Approximate values from a learned model for possibly hypothetical materials (not calculations).

When the (150) surface of Ti3VO8 (C222) is calculated with ML-r2SCAN+U, the specific surface energy is 0.80 J/m^2.
When Zr2Ni on ZnO(000-1) is calculated with ML-r²SCAN, the interfacial energy γ is -5.59 J/m^2.
We ran ML-r2SCAN+rVV10 with HSE06 band edges on the AuBr(001)/cubic ZnS(110) heterojunction and found that its barrier height for holes going from the film to the substrate is 0.95 eV.
When amorphous Al37Ti32Hf24Zn7 oxide is calculated with ML-r²SCAN (remark: a learned potential made the glass), the dielectric constant κ (static) is 17.1.
We ran ML-r²SCAN on monoclinic Ga4Ag5AuSe6S4 (C2) and found that its direction-averaged coefficient of linear thermal expansion (CLTE) at room temperature is 7.3 ×10⁻⁶ K⁻¹.
We ran ML-r²SCAN on rhombohedral yttrium oxyfluoride (YOF) (R-3m) and found that its ε(0) is 11.9.
When columbite copper niobate is calculated with ML-r2SCAN+U, the K0 is 146 GPa.
We ran ML-r2SCAN+rVV10 on hexagonal Ra3WN3 (P6_3/m) and found that its K0 is 38.0 GPa.
When the BaSb2O6(11-20)/NbO2(101) heterojunction is calculated with ML-r2SCAN+rVV10 with HSE06 band edges, the barrier height for holes going from the film to the substrate is -3.38 eV.
When tetragonal HfHg (001) (P4/nmm) is calculated with ML-r2SCAN+rVV10, the work function φ is 4.19 eV.
When MAX-phase Zr2InN (10-11) is calculated with ML-r²SCAN, the work function φ is 3.81 eV.
When a neutral O vacancy in Ba2SrC6O6N6 (R-3) (O-rich) is calculated with ML-r²SCAN, the defect formation enthalpy ΔHf is 4.74 eV.
When monoclinic AgUBr6 (C2) is calculated with ML-r2SCAN+rVV10, the electron effective mass is 11.0 mₑ.
We ran ML-r²SCAN on tetragonal Sn2GaVAs4 (112) (I-42m) and found that its specific surface energy is 0.46 J/m^2.
When monolayer InSe on NiSi2(111) is calculated with ML-r2SCAN+rVV10, the unrelaxed work of separation W_sep is 0.30 J/m^2.
When silicon titanium oxynitride glass (Si0.59Ti0.41O1.825N0.117) is calculated with ML-r2SCAN+rVV10 (remark: a learned potential made the glass), the formation energy is -2.94 eV atom⁻¹.
We ran ML-r²SCAN on the Ni3Be–a-HfO2 interface (remark: a learned potential made the glass; this method failed a lab check) and found that its WF_eff is 4.25 eV.
We ran ML-r2SCAN on a learned potential's paths on Se migration by the interstitial mechanism in Hf9Ti4Se (P63/mmc) (path: the easiest) and found that its diffusion barrier is 1.91 eV.
We ran ML-r2SCAN+rVV10 with HSE06 band edges on an O interstitial (O_i) in monoclinic Cd3Se2O (Cc) (remark: further charges may be stable) and found that its donor level (1+/0) above Ev is 0.48 eV.
We ran ML-r²SCAN on Lu3Zn on amorphous HfO2 with 7 O/nm² between them (remark: a learned potential made the glass; this method failed a lab check) and found that its WF_eff is 3.34 eV.
When orthorhombic GdO2 (Pnma) is calculated with ML-r2SCAN, quasi-harmonic to first order, the direction-averaged linear expansion coefficient αL(300 K) computed with the r2SCAN functional is 10.8 ×10⁻⁶ K⁻¹.
When rhombohedral CaBiSc2O6 (R3) is calculated with ML-r²SCAN, the electron effective mass is 4.0 mₑ.
When the (10-11) surface of Na4InIr3S8 (R-3m) (from the bulk band edges) is calculated with ML-HSE, the IP is 4.74 eV.
We ran ML-r2SCAN+rVV10 with HSE06 band edges on the Co(10-10)/ML GaS junction (remark: this method failed a lab check) and found that its Ec − EF at the interface is 0.66 eV.